Estimated by a model fitted to DFT

[ML-predicted r2SCAN] Ru in P63/mmc, vacancy-mediated Ba diffusion, hcp, on Ru's site, paired with a vacancy of Ru: migration barrier = 2.8 eV
[estimated HSE06] cubic Y2O3 in Ia-3, cobalt atom at an interstitial site beside germanium in place of one yttrium atom (remark: shallow levels aren't counted): transition level for +3/+2 relative to the VBM = 2.11 eV
[ML-predicted HSE06] 4H-SiC, complex of substitutional Mg on the Si site and the Li_i defect at nearest-neighbour separation: binding energy (positive if they attract) (Mg_Si(-2) + Li_i(+1) → Mg_Si–Li_i(-1)) = 1.63 eV
[surrogate HSE06] alpha-quartz SiO2 in P3221, substitutional Zr on the Si site immediately neighbouring a single C interstitial (remark: shallow levels aren't counted): CBM-referenced depth of ε(-1/-2) = 2.14 eV
[surrogate HSE06] wurtzite GaN, C on Ga's site next to Nb on Ga's site (remark: shallow levels aren't counted): transition level above valence band (+1/0) = 3 eV
[ML-HSE06] C in Fd-3m, Te at a C site paired with a C_i interstitial: complex binding energy, Te_C(0) + C_i(0) → Te_C–C_i(0) = 5.04 eV
[ML-estimated HSE06] InGaZnO4 in P2/m, substitutional Ti on the Zn site next to substitutional W on the In site, an ordered alloy (remark: shallow levels aren't counted): transition level for +4/+3 relative to the VBM = 2.06 eV
[ML-estimated HSE06] α-Al2O3 in R-3c, carbon on the oxygen site beside beryllium replacing an aluminum atom (remark: shallow levels aren't counted): E_C − ε(+2/+1) = 5.03 eV
[surrogate HSE06] monoclinic HfO2, complex of substitutional B on the Hf sublattice and Ta substituting for Hf (remark: shallow levels aren't counted): ε(-1/-2) − E_V = 5.07 eV
[ML-predicted HSE06] zircon (ZrSiO4), interstitial Fe atom with substitutional Al on the Si site as its nearest neighbour: pair binding energy (Al_Si(-1) + Fe_i(+3) → Al_Si–Fe_i(+2)) = 1.72 eV
[surrogate HSE06] hafnon, HfSiO4, manganese atom at an interstitial site beside cadmium in place of one silicon atom: complex binding energy for total charge +1 = 3.11 eV
[ML-estimated HSE06] zincite (ZnO), Ti on Zn's site next to interstitial K (remark: shallow levels aren't counted): +2/+1 thermodynamic level (from VBM) = 2.34 eV
[ML-estimated r2SCAN] HfZrO4 in Pc, Ag migration by the interstitial mechanism, ordered ferroelectric, charge 0: migration barrier = 1.18 eV
[surrogate HSE06] Si-I, complex of carbon substituting for silicon and tantalum on the silicon site (remark: shallow levels aren't counted): ε(+1/0) referenced to the valence band edge = 0.73 eV
[ML-estimated HSE06] A-La2O3, nearest-neighbor pair of a Cr_i interstitial and I in place of one O atom: binding energy (positive if they attract) (I_O(+1) + Cr_i(+1) → I_O–Cr_i(+2)) = 0.26 eV
[ML-estimated HSE06] c-In2O3, complex of a Hf_In substitution and a K_i interstitial: stabilization energy of the pair in Hf_In(+1) + K_i(+1) → Hf_In–K_i(+2) = -0.29 eV
[estimated HSE06] zinc-blende GaP, interstitial Li atom paired with one W atom in place of a host Ga atom at nearest-neighbour distance: neutral-state association energy = 1 eV
[estimated HSE06] wurtzite BeO, Lu on the Be sublattice paired with the C_i defect at nearest-neighbour distance (remark: shallow levels aren't counted): ε(+3/+2) referenced to the valence band edge = 2.35 eV
[estimated r2SCAN] bixbyite Sc2O3, S on the O site paired with a O vacancy in the -2 charge state: diffusion barrier = 3.34 eV
[ML-predicted HSE06] wurtzite AlN, nearest-neighbor pair of a Ti_Al substitution and potassium substituting for aluminum (remark: shallow levels aren't counted): transition level above valence band (+1/0) = 1.21 eV
[estimated HSE06] bulk 2H-WS2, As on S's site next to Hf on W's site (remark: shallow levels aren't counted): energy of the 0/-1 transition above the valence band top = 0.24 eV
[ML-predicted HSE06] zinc-blende ZnSe, Sb_Zn + V_Zn complex, q = +1: migration barrier = 1.81 eV
[surrogate r2SCAN] TiO2, Pd on interstitial sites in charge state 0, rutile: migration barrier = 0.8 eV
[estimated HSE06] BN in F-43m, nitrogen vacancy beside selenium replacing a nitrogen atom: binding energy (positive if they attract) (Se_N(+1) + v_N(+1) → Se_N–v_N(+2)) = -0.27 eV
[ML-HSE06] zinc-blende AlAs in F-43m, fluorine atom at an interstitial site beside a selenium atom occupying an arsenic site: pair binding energy for a Fermi level at mid-gap = 0.56 eV
[ML-predicted HSE06] cubic BAs in F-43m, S occupying one As site with an interstitial Li atom as its nearest neighbour (remark: shallow levels aren't counted): location of ε(+2/0) above the valence band edge = 0.99 eV
[estimated HSE06] monoclinic ZrO2 in P21/c, Ga_Zr-S_O complex: binding energy for Ga_Zr(-1) + S_O(0) → Ga_Zr–S_O(-1) = 1.25 eV
[surrogate HSE06] GeO2 in P3121, C in interstitial configuration in the +2 charge state, α-quartz: rate-limiting migration barrier = 1.38 eV
[ML-predicted HSE06] zinc-blende SiGe in F-43m, Bi_Ge substitutional defect in the first coordination shell of the P_Si substitutional defect, an ordered alloy (remark: shallow levels aren't counted): transition level for +2/+1 relative to the VBM = 0.61 eV
[surrogate HSE06] bulk 2H-WSe2, complex of substitutional barium on the tungsten sublattice and a Fe_W substitution (remark: shallow levels aren't counted): transition level above valence band (-1/-2) = 0.97 eV
[ML-predicted HSE06] tetragonal SrTiO3, nearest-neighbour pair of Zr on the Sr sublattice and B at a site normally held by Ti (remark: shallow levels aren't counted): 0/-1 level relative to the VBM = 3.39 eV
[estimated HSE06] diamond-cubic Ge in Fd-3m, Ga_Ge-H_Ge complex: fixed-charge binding energy for Ga_Ge(-1) + H_Ge(-3) → Ga_Ge–H_Ge(-4) = -0.79 eV